HgAl4As4Se (R-3m), Hg vacancy by ML-r2SCAN+rVV10 with HSE06 band edges (remark: further charges may be stable) -> acceptor ionization energy (0/1-) 0.30 eV
La3Y9Pa4N16 (C2/m, No. 12) by ML-HSE -> estimated energy band gap 0.00 eV